At the ML-r2SCAN+rVV10 level, Im-3m Ta(111) on Fm-3m LiBr(100) (remark: this method failed a lab check) shows a W_sep of 0.70 J/m².